Surrogate-model predictions

Formula & Theory & Work of separation W$_{sep}$ [J/m²] \\
\hline
P6$_3$/mmc Ti$_2$InN (0001) on Fm-3m TaN (100) & estimated r2SCAN+rVV10 & 4.12 \\